Learned estimates of DFT results for real and hypothetical materials (not first-principles results).

When Sc2Au2Zn3 (space group C2/m, no. 12) is calculated with ML-r²SCAN, the single-crystal elastic constant C33 is 154 GPa.

When NaHBrCl (space group R-3m, no. 166) is calculated with ML-HSE06, the sub-bandgap reflectance is 0.0487.